According to ML-r2SCAN+rVV10, Cs2MgGaBi2 (Ibam) has a bulk elastic modulus of 17 GPa. At the ML-DFT (r2SCAN) level, Sr2AgZn3Sn4 (C2/m) shows a shear modulus of elasticity of 23 GPa. At the ML-r2SCAN+rVV10 level, MgMnIn4Se8 (R3m) (remark: without LO-TO splitting) shows a maximum zone-center phonon frequency (no LO-TO splitting) of 278 cm-1. At the ML-r2SCAN+rVV10 level, Sr3SiO(010) on top of GeAsSe(001) (remark: this method failed a lab check) shows a work of separation of 0.9 J m-2. At the ML-r2SCAN with HSE06 band edges level, a V3Sn contact to Ge(110) (remark: this method failed a lab check) shows a barrier height Φ_Bn of 0.6 eV. According to an ML model of a learned potential, amorphous Al0.74Si0.16Mg0.1Ox has a density of 2.8 g/cc. According to ML-r2SCAN and r2SCAN+rVV10, PdAs2S4O16 (P-1) has an ε_s of 6.4. According to ML-r2SCAN+rVV10, amorphous Ni84Al16 oxide (remark: a learned potential made the glass) has a per-atom formation energy of -1.8 eV/atom. According to ML-r2SCAN with HSE06 band edges, a CuAl2 contact to 6H-SiC(000-1) (remark: this method failed a lab check) has a barrier height Φ_Bn of 2.1 eV. According to ML-DFT (r2SCAN), Ca2Y3Zn3O9 (P-4m2) has an E_f of -2.8 eV/atom. At the ML-r2SCAN+rVV10 level, the Pb(001)/Ta-ended TaN(0001) (ε-TaN type) interface (remark: this method failed a lab check) shows a work of separation of 3.0 J m-2. At the ML-r2SCAN+rVV10 level, amorphous W0.58La0.36Y0.06Ox (remark: a learned potential made the glass) shows a density of 6.2 g/cc.